## Rb4AsCl in I4_1/amd, #141, (101) facet, from the bulk band edges
ML-HSE06 results
VBM depth below vacuum: 2.15 eV